| compound | space group | theory | result |
|---|---|---|---|
| As2S2Sr5 | C2, #5 | ML-HSE06 with spin-orbit coupling where it matters, averaged at 300 K, over all directions | average effective mass of holes with the HSE06 hybrid functional 0.79 m_e |
| Ho2Sb4Sr3 | P4122, #91 | ML-r²SCAN+rVV10 | m_h* 0.40 m_e |
| Ca4Si7GeP16 | P63/m | ML-r²SCAN+rVV10 | m_h* 0.94 m_e |
| B11K5Li6O22 | C2, #5 | ML-r2SCAN | m_h* 14.0 m_e |
| ClLaTe | Pmmn, #59 | ML-r²SCAN+rVV10 | m_h* 0.76 m_e |
| Bi6O18Ti3W | P1, #1 | ML-r2SCAN | m_h* 5.1 m_e |
| BaLi2O7V2 | C2/c, #15 | ML-r2SCAN | m_h* 6.6 m_e |
| barium lanthanum indate (BaLaInO4) | Cmcm, #63 | ML-r2SCAN | m_h* 1.50 m_e |